Neural-network predictions for real and hypothetical materials (not first-principles results):

When Ti₂Ni₄Te₃Se₂ [Cmm2, No. 35] is calculated with ML-DFT-r2SCAN, the free-carrier plasma frequency is 1.43 eV.

We ran ML-DFT-r2SCAN on Yb2Ir12P7 [P3112] and found that its shear modulus G is 82 GPa.

When non-crystalline Si₂₉B₆C₆₅ (at.%, mass density 1.552 g cm⁻³) is calculated with ML-r2SCAN+rVV10 (remark: a learned potential made the glass), the Young modulus is 90 GPa.

When Cu₂TiO₃(SeO₃) [C2/m, No. 12] is calculated with ML-DFT-HSE06, the predicted Eg is 3.02 eV.

When Lu₄AsP₃O₁₆ [Imm2, No. 44] is calculated with ML-DFT-r2SCAN, the electronic part of the relative permittivity at the r²SCAN level is 3.20.

We ran ML-r2SCAN+U on the (310) surface plane of FeAu₂ScO₆ [C2/c, No. 15] and found that its ionisation energy is 6.35 eV.

We ran ML-DFT-r2SCAN on ScDy₁₄ZrSe₆S₁₈ [C2, No. 5] (remark: 4f levels left out) and found that its predicted Eg is 0.15 eV.

When amorphous Ta/Y-doped SiO₂ (12 cation % Ta and 12 cation % Y) is calculated with ML-DFT-r2SCAN (remark: a learned potential made the glass), the predicted band gap including tail states is 4.24 eV.

We ran ML-r2SCAN+U on Mg10Cd5Ni3O18 [Pnna] (at 300 K) and found that its lattice thermal conductivity without isotope scattering is 7.7 W m⁻¹ K⁻¹.

When a P6₃/mmc BaAgSb (0001)/Pmn2₁ AgCd₂GaS₄ (110) junction is calculated with ML-r2SCAN+rVV10 (remark: this method failed a lab check), the work of interfacial separation is 0.79 J m-2.

We ran ML-PBEsol with spin–orbit coupling on TaMn₃Mo₁₀Ir₄₂ [P-4, No. 81] and found that its electron-phonon resistivity at 300 K is 30.7 μΩ·cm.

We ran ML-DFT-r2SCAN on LaGa₂N₃ [Cmc2₁, No. 36] (remark: without LO-TO splitting) and found that its highest-frequency Γ mode without LO–TO splitting is 704 1/cm.

We ran ML-HSE06 with spin–orbit coupling on the InAlSb (In fraction 0.375)/Hg₀.₃₇₅Cd₀.₆₂₅Se₀.₅₆₂₅Te₀.₄₃₇₅ heterojunction on a (001) CdSe₀.₃₇₅Te₀.₆₂₅ substrate (remark: this method failed a lab check) and found that its VBO (In₀.₃₇₅Al₀.₆₂₅Sb − Hg₀.₃₇₅Cd₀.₆₂₅Se₀.₅₆₂₅Te₀.₄₃₇₅) is 0.49 eV.

We ran ML-r2SCAN with HSE06 band edges on PdSn on c-BN(110) (remark: this method failed a lab check) and found that its n-type Schottky barrier height is 2.36 eV.

We ran ML-r2SCAN+rVV10 on the (100) surface plane of Ga₄(P₂Se₆)₃ [P2₁/c, No. 14] (from the bulk band edges) and found that its ionisation energy is 5.92 eV.

We ran ML-HSEsol on Hg₂Cd₂SSe₃ [C2, No. 5] (remark: without LO-TO splitting) and found that its highest-frequency Γ mode without LO–TO splitting is 268 1/cm.

We ran ML-r2SCAN with HSE06 band edges on CdTe (001) contacted by ScGa (remark: this method failed a lab check) and found that its n-type Schottky barrier height is 0.31 eV.

When Sc₂Rh₅B₂As [I222, No. 23] is calculated with ML-DFT-r2SCAN, the free-carrier plasma frequency is 2.71 eV.

We ran ML-r2SCAN+rVV10 with HSE06 band edges on chlorine substituting for sulfur in tungsten(IV) sulfide [P6₃/mmc, No. 194] (remark: further charges may be stable) and found that its trap level Et − Ev (0/−) is 1.52 eV.

When In-doped Ni at 450 K is calculated with ML-DFT-r2SCAN, the grain boundary segregation free energy is -0.74 eV.

We ran ML-DFT-PBEsol on Ni₂GeSi₃ [R-3m, No. 166] and found that its shear modulus G is 48.7 GPa.

We ran ML-DFT-r2SCAN on non-crystalline Y₀.₅₆Si₀.₄₄O₀.₆₈₈N₀.₆₈₈ (remark: a learned potential made the glass) and found that its DC dielectric constant is 15.5.

We ran ML-DFT-r2SCAN on the (110) surface plane of YMn₂GaZr₂N₆ [Cm, No. 8] and found that its ionisation energy is 3.79 eV.

We ran ML-r2SCAN+rVV10 with HSE06 band edges on monolayer MoSe2 on W(100) (remark: this method failed a lab check) and found that its n-type Schottky barrier height is 0.77 eV.

When diterbium trioxide [Ia-3, No. 206] is calculated with ML-DFT-r2SCAN, the me* is 0.52 m₀.

We ran ML-r2SCAN+rVV10 on non-crystalline Ag₅Ge₅₄Te₄₁ (remark: a learned potential made the glass) and found that its Young modulus is 37.5 GPa.

When Zr14Mn8Sn4Ru7Rh [Fm-3m] is calculated with ML-DFT-r2SCAN, the shear modulus G is 67 GPa.

We ran ML-r2SCAN+U+rVV10 on K2Mn3Cl8 [C2/m] (remark: without LO-TO splitting) and found that its highest-frequency Γ mode without LO–TO splitting is 256 1/cm.

When the (211) surface plane of Fe₁₀GeB₃ [Fm-3m, No. 225] is calculated with ML-DFT-r2SCAN, the γ_surf is 2.36 J m-2.

When the (0001) surface plane of Ho₅Ga₃ [P6₃/mcm, No. 193] is calculated with ML-DFT-r2SCAN, the γ_surf is 1.11 J m-2.

We ran ML-r2SCAN+U on the (Fe_Sr + Sr_Fe) defect complex in Sr₂FeO₄ [I4/mmm, No. 139] (charge: 0) and found that its total energy change on exchanging the positions of two nearby atoms is 5.93 eV.

We ran ML-DFT-r2SCAN on the (Sb_Nd + Nd_Sb) defect complex in NdSbS₃ [Pnma, No. 62] (charge: 0) and found that its total energy change on exchanging the positions of two nearby atoms is 0.67 eV.